CoF6Pb (R-3, no. 148)
functional: ML-r2SCAN and HSE06
electronic dielectric constant: 2.71